{"formula": "Ba2MnF7", "sg": "I4cm, no. 108", "xc": "ML-r2SCAN+U", "effective mass (holes) [m0]": 15.2}